| crystal | theory | remark | result |
|---|---|---|---|
| NaBr(100)/Nd₂O₂Se(011̄1) heterojunction | ML-r2SCAN+rVV10 with HSE06 band edges | 4f levels left out | valence-band edge of NaBr above that of Nd₂O₂Se -1.9 eV |
| Fm-3m Pt(111) on Fm-3m K2Te(110), fit 3 | ML-r2SCAN+rVV10 with HSE06 band edges | this method failed a lab check | Φ_Bn 0.8 eV |